| Crystal | Space group | Theory | Modulus of rigidity [GPa] |
|---|---|---|---|
| Ga₂MgP₄Si | No. 121 | ML-r2SCAN+rVV10 | 46.1 |
| Ga₂GeNa₂Se₆ | No. 43 | ML-r2SCAN+rVV10 | 11.9 |